Cs4Ga2Se5 in P-1, #2 by ML-r²SCAN+rVV10 => shear modulus 7 GPa
InGaAs2(100) (P-4m2) [zincblende (110)] with a La(0001) (P6_3/mmc) overlayer by ML-r²SCAN+rVV10 with HSE06 band edges (remark: this method failed a lab check) => electron barrier 0.0 eV
Tm(SO3)F in P21/c by ML-r²SCAN (remark: without LO-TO splitting) => highest zone-center phonon 1067 cm-1
Au(111) on top of Y2Si2O7(111) by ML-r²SCAN+rVV10 with HSE06 band edges => electron barrier 3.4 eV
Nb(110) on top of Ca-terminated CaSnO3(010) by ML-r²SCAN+rVV10 with HSE06 band edges => electron barrier 0.0 eV
TiP3N6 in P-62c, #190 by ML-r²SCAN+rVV10 => formation energy -0.7 eV/atom
TbAs(100) (Fm-3m) grown on Zr(0001) (P6_3/mmc) by ML-r²SCAN+rVV10 (remark: this method failed a lab check) => work of separation 2.3 J/m²
VSe3O5 in C222_1, #20 by ML-r²SCANh (remark: without LO-TO splitting) => highest zone-center phonon 892 cm-1
TiN(100)/SnSe monolayer junction by ML-r²SCAN+rVV10 with HSE06 band edges (remark: this method failed a lab check) => electron barrier 0.1 eV
U2Ni21B6 in Fm-3m, #225, (110) face by ML-r²SCAN => adsorption energy of CH3 by r2SCAN -0.1 eV
BaVCl6 in R-3, #148 by ML-r²SCAN+rVV10 => electron effective mass 4 m_e
ZrO2(111) (Fm-3m)/Tl2BeF4(100) (Pnma) heterostructure by ML-r²SCAN+rVV10 with HSE06 band edges => valence offset (film less substrate) -0.1 eV
Mg0.125Zn0.875Se–Al0.6875In0.3125As heterointerface on a (001) GaAs substrate by ML-HSE06 + SOC (remark: this method failed a lab check) => electron barrier from the first layer into the second 0.2 eV
Hf4PdCu in Cmmm, #65, (100) face by ML-r²SCAN => surface energy 2.1 J/m2
Ag(100)/PbI2 monolayer junction by ML-r²SCAN+rVV10 => unrelaxed work of separation 0.4 J/m²
amorphous Sb93Sr7 oxynitride with 7% N by ML-HSE (remark: a learned potential made the glass) => estimated gap with tail states 3.0 eV
Ir(111) on N-ended MoN(11−20) (δ-MoN structure) by ML-r²SCAN+rVV10 (remark: this method failed a lab check) => work of separation 2.4 J/m²
amorphous Lu0.7B0.3F1.31N0.56 on 4H-SiC by ML-r²SCAN with hybrid band edges (remark: a learned potential made the glass; this method failed a lab check) => electron barrier 0.7 eV
Ca2(BO3)F in Pnma, #62, (102) face by ML-r²SCAN => ionization potential 5.1 eV
a-Ga0.32Te0.11Se0.57 by an ML model of a learned potential => density 4.7 g/cm³
Tm2Be3Hg3Ge3Te12 in P-1, #2, carriers: holes by ML-HSE06 with spin-orbit coupling where it matters, averaged at 300 K, over all directions => mean hole mass in HSE06 0.4 mₑ
Ca8NbTl8V7Cl48 in P312, #149, T/K = 300 by ML-r²SCAN+U+rVV10 => isotopically pure lattice thermal conductivity 0.4 W/(m K)
Ag(001) on top of LaPO4(010) by ML-r²SCAN+rVV10 (remark: this method failed a lab check) => work of separation 0.5 J/m²
HfSe3(001) (P2_1/m)/Mg3P2(110) (Ia-3) heterostructure by ML-r²SCAN+rVV10 with HSE06 band edges => valence offset (film less substrate) 0.1 eV